# Output of a DFT surrogate

Crystal & Space group & Case & Method & Remark & Result \\
\hline
Ti$_{3}$Ta$_{3}$Pt$_{2}$ & No. 25 & - & ML-r2SCAN & - & formation energy -0.61 eV/atom \\
Be$_{2}$SnGeAs$_{4}$ & No. 82 & vanadium substituting for arsenic & ML-r²SCAN with HSE06 band edges & further charges may be stable & transition level above valence band (0/-1) 0.57 eV \\
Y$_{4}$O(NO$_{3}$)(OH)$_{9}$ (yttrium oxide nitrate hydroxide) & No. 4 & (10$\bar{1}$) slab & ML-RPBE & - & adsorption energy of H by RPBE 0.28 eV \\
junction between SrHfO3 and BaSnxGe1−xO3 (x = 0.25), strained to BiAl0.75Lu0.25O3 (001) & - & - & an ML model of a dielectric-dependent hybrid + spin-orbit coupling & this method failed a lab check & hole barrier from the first layer into the second -0.29 eV \\